- monoclinic Ag3SbS4 (No. 14), S-on-Sb antisite defect (S_Sb), under the most favorable growth conditions for the defect: ML-r2SCAN with HSE06 band edges (remark: further charges may be stable) formation energy with Fermi level at valence band top (charge 0) 1.84 eV